Surrogate-model predictions

When P63/mmc Mg(0001) on Pm-3m LaMg(111) is calculated with surrogate r²SCAN+rVV10, the ideal work of separation is 1.39 J m-2. When ScGe(111) [Cmcm] with a ZrN(100) [Fm-3m] overlayer is calculated with surrogate r²SCAN+rVV10, the ideal work of separation is 1.91 J m-2. We ran surrogate r²SCAN+rVV10 on SrTiO₃(110) [Pm-3m] with a TiO₂(112) [I4₁/amd] overlayer and found that its ideal work of separation is 1.59 J m-2. When PbTiO₃(100) [P4mm] with a Hf₃AlN(001) [Cmcm] overlayer is calculated with surrogate r²SCAN+rVV10 (remark: this method failed a lab check: work of separation), the ideal work of separation is 2.83 J m-2.